Output of a DFT surrogate for known or invented materials (not simulated directly).

With ML-DFT-r2SCAN, we obtain for the crystalline IrMo–ZrO2 interface, with 2 O/nm² at the interface (remark: a learned potential made the glass) an unrelaxed work of separation of 3.13 J m-2. Calculations on the crystalline PtTa–Al2O3 interface with ML-DFT-r2SCAN (remark: a learned potential made the glass) yield an unrelaxed work of separation of 3.06 J m-2. With ML-DFT-r2SCAN, we obtain for the crystalline RuN–ZrO2 interface (remark: a learned potential made the glass) an unrelaxed work of separation of 1.90 J m-2. With ML-DFT-r2SCAN, we obtain for the crystalline Ni3Ti–ZrO2 interface (remark: a learned potential made the glass) an unrelaxed work of separation of 3.54 J m-2. Calculations on the ZnAu–SiO2 interface with ML-DFT-r2SCAN (remark: a learned potential made the glass) yield an unrelaxed work of separation of 0.16 J m-2. Calculations on the crystalline MoZrN2–SiO2 interface with ML-DFT-r2SCAN (remark: a learned potential made the glass) yield an unrelaxed work of separation of 1.37 J m-2. With ML-DFT-r2SCAN, we obtain for the crystalline RuW–HfSiO4 interface, with 2 O/nm² at the interface (remark: a learned potential made the glass) an unrelaxed work of separation of 1.53 J m-2. Calculations on FeLu on amorphous ZrO2 with ML-DFT-r2SCAN (remark: a learned potential made the glass) yield an unrelaxed work of separation of 3.74 J m-2. With ML-DFT-r2SCAN, we obtain for crystalline Mo3Ti on amorphous Al2O3 (remark: a learned potential made the glass) an unrelaxed work of separation of 2.72 J m-2. With ML-DFT-r2SCAN, we obtain for the crystalline HfZnN2–Al2O3 interface (remark: a learned potential made the glass) an unrelaxed work of separation of 1.91 J m-2. Calculations on the Ru3Sb–HfO2 interface, with 2 O/nm² at the interface with ML-DFT-r2SCAN (remark: a learned potential made the glass) yield an unrelaxed work of separation of 1.57 J m-2. Calculations on the Ba3Pt–SiO2 interface with ML-DFT-r2SCAN (remark: a learned potential made the glass) yield an unrelaxed work of separation of 2.36 J m-2. With ML-DFT-r2SCAN, we obtain for Ga3Ta on amorphous Al2O3 (remark: a learned potential made the glass) an unrelaxed work of separation of 0.69 J m-2. With ML-DFT-r2SCAN, we obtain for the Ba3Nb–Al2O3 interface (remark: a learned potential made the glass) an unrelaxed work of separation of 2.45 J m-2. With ML-DFT-r2SCAN, we obtain for MoPd on amorphous HfO2 (remark: a learned potential made the glass) an unrelaxed work of separation of 1.72 J m-2. With ML-DFT-r2SCAN, we obtain for largely disordered TiZr on amorphous ZrO2 with 4.5 O/nm² between them (remark: a learned potential made the glass) an unrelaxed work of separation of 4.11 J m-2. With ML-DFT-r2SCAN, we obtain for the WPd–ZrO2 interface (remark: a learned potential made the glass) an unrelaxed work of separation of 1.68 J m-2. With ML-DFT-r2SCAN, we obtain for the HfSn–HfO2 interface (remark: a learned potential made the glass) an unrelaxed work of separation of 1.85 J m-2. With ML-DFT-r2SCAN, we obtain for the NbTa–HfSiO4 interface (remark: a learned potential made the glass) an unrelaxed work of separation of 2.21 J m-2. Calculations on crystalline Ni3Ti on amorphous Al2O3 with 2 O/nm² between them with ML-DFT-r2SCAN (remark: a learned potential made the glass) yield an unrelaxed work of separation of 3.07 J m-2. Calculations on the crystalline NbScN2–Al2O3 interface with ML-DFT-r2SCAN (remark: a learned potential made the glass) yield an unrelaxed work of separation of 1.51 J m-2. With ML-DFT-r2SCAN, we obtain for the crystalline MgNb–Al2O3 interface, with 7 O/nm² at the interface (remark: a learned potential made the glass) an unrelaxed work of separation of 2.41 J m-2. With ML-DFT-r2SCAN, we obtain for the GaMn–SiO2 interface (remark: a learned potential made the glass) an unrelaxed work of separation of 0.09 J m-2. With ML-DFT-r2SCAN, we obtain for the largely disordered Y3Ru–HfO2 interface (remark: a learned potential made the glass) an unrelaxed work of separation of 4.06 J m-2. Calculations on the V3Bi–Al2O3 interface with ML-DFT-r2SCAN (remark: a learned potential made the glass) yield an unrelaxed work of separation of 0.40 J m-2. Calculations on the Nb3Pb–HfO2 interface with ML-DFT-r2SCAN (remark: a learned potential made the glass) yield an unrelaxed work of separation of 1.03 J m-2. Calculations on the NiW–HfO2 interface with ML-DFT-r2SCAN (remark: a learned potential made the glass) yield an unrelaxed work of separation of 2.43 J m-2. Calculations on the Ti3Ag–ZrO2 interface with ML-DFT-r2SCAN (remark: a learned potential made the glass) yield an unrelaxed work of separation of 3.63 J m-2. Calculations on the PbTl–HfSiO4 interface with ML-DFT-r2SCAN (remark: a learned potential made the glass) yield an unrelaxed work of separation of 0.18 J m-2. Calculations on crystalline Au3Ti on amorphous HfO2 with ML-DFT-r2SCAN (remark: a learned potential made the glass) yield an unrelaxed work of separation of 2.35 J m-2. Calculations on PtAg on amorphous ZrO2 with ML-DFT-r2SCAN (remark: a learned potential made the glass) yield an unrelaxed work of separation of 0.83 J m-2. Calculations on the Tl3Co–HfO2 interface, with 2 O/nm² at the interface with ML-DFT-r2SCAN (remark: a learned potential made the glass) yield an unrelaxed work of separation of 1.24 J m-2.